# Output of a DFT surrogate for known or invented materials

When Si13.8Hf9Y7.3Zr4.5O65.5 glass is calculated with ML-r²SCAN+rVV10 (remark: a learned potential made the glass), the mass density ρ_m is 5.2 g/cm3. When amorphous Co32Si24Nb23Zr21 oxide is calculated with ML-r²SCAN+rVV10 (remark: a learned potential made the glass), the mass density ρ_m is 4.3 g/cm3. When GeSiTeS glass (atomic ratio Ge:Si:Te:S = 25:15:39:21) is calculated with ML-r²SCAN+rVV10 (remark: a learned potential made the glass), the mass density ρ_m is 4.2 g/cm3. When amorphous Zr41Bi34Te19Pb6 oxide is calculated with ML-r²SCAN+rVV10 (remark: a learned potential made the glass), the mass density ρ_m is 6.5 g/cm3. We ran ML-r²SCAN+rVV10 on melt-quenched amorphous Ga2O3-doped SiO2 (6.4 mol% Ga2O3) (remark: a learned potential made the glass) and found that its mass density ρ_m is 2.4 g/cm3. When Zr22.9Bi8.2Ta1.7Nb1.4O65.8 glass is calculated with ML-r²SCAN+rVV10 (remark: a learned potential made the glass), the mass density ρ_m is 6.4 g/cm3. We ran ML-r²SCAN+rVV10 on Hf33Zr4.5O37.5N25 glass (remark: a learned potential made the glass) and found that its mass density ρ_m is 9.5 g/cm3. We ran ML-r²SCAN+rVV10 on GeSbTe glass (atomic ratio Ge:Sb:Te = 8:39:53) (remark: a learned potential made the glass) and found that its mass density ρ_m is 5.8 g/cm3. When NbSbSe glass (atomic ratio Nb:Sb:Se = 34:36:30) is calculated with ML-r²SCAN+rVV10 (remark: a learned potential made the glass), the mass density ρ_m is 6.2 g/cm3. We ran ML-r²SCAN+rVV10 on Si18.6Zr12.9B4.3O54N10.3 glass (remark: a learned potential made the glass) and found that its mass density ρ_m is 3.5 g/cm3. We ran ML-r²SCAN+rVV10 on Si20.4Ge18.1O30.8N30.8 glass (remark: a learned potential made the glass) and found that its mass density ρ_m is 3.6 g/cm3. When Sn18.8In17.4O63.8 glass is calculated with ML-r²SCAN+rVV10 (remark: a learned potential made the glass), the mass density ρ_m is 6.7 g/cm3. We ran ML-r²SCAN+rVV10 on amorphous Sb64S36 (remark: a learned potential made the glass) and found that its mass density ρ_m is 5.1 g/cm3. When NiNbSbSe glass (atomic ratio Ni:Nb:Sb:Se = 28:10:7:55) is calculated with ML-r²SCAN+rVV10 (remark: a learned potential made the glass), the mass density ρ_m is 5.6 g/cm3. We ran ML-r²SCAN+rVV10 on amorphous Al70Ba24B6 oxynitride with 71% N (remark: a learned potential made the glass) and found that its mass density ρ_m is 3.9 g/cm3. When GaGeSeS glass (atomic ratio Ga:Ge:Se:S = 10:44:36:10) is calculated with ML-r²SCAN+rVV10 (remark: a learned potential made the glass), the mass density ρ_m is 4.7 g/cm3.